Estimated by a model fitted to DFT

* monoclinic HfO2, Li_Hf-Y_Hf complex: surrogate HSE06 binding energy (positive if they attract) (Li_Hf(-1) + Y_Hf(-1) → Li_Hf–Y_Hf(-2)) 0.31 eV